Ce2Fe2C3 (#12)
functional: ML-r2SCAN
shear modulus G: 61 GPa

Th2SnO6 (P-31c)
functional: ML-r2SCAN+rVV10
shear modulus G: 78 GPa

CaCdB3W3F24 (#194)
functional: ML-r2SCAN
shear modulus G: 11.0 GPa

Li3V3Co3Pd4Pt3 (Immm)
functional: ML-r2SCAN
shear modulus G: 66 GPa

Ca2MgZnN (#123)
functional: ML-r2SCAN
shear modulus G: 40.6 GPa

La3Rh3AlSn2 (#38)
functional: ML-r2SCAN
shear modulus G: 27.8 GPa

KRhTeO6 (#149)
functional: ML-r2SCAN
shear modulus G: 27.6 GPa

ScFeZn2 (#62)
functional: ML-r2SCAN
shear modulus G: 42.8 GPa